# Output of a DFT surrogate (not first-principles results)

With ML-r2SCAN meta-GGA, we obtain for Sr13Ni3W3 in Pbcm a formation enthalpy of 0.13 eV/atom.
With ML-r2SCAN meta-GGA, we obtain for Mg2NbPd in P4/mmm a formation enthalpy of -0.24 eV/atom.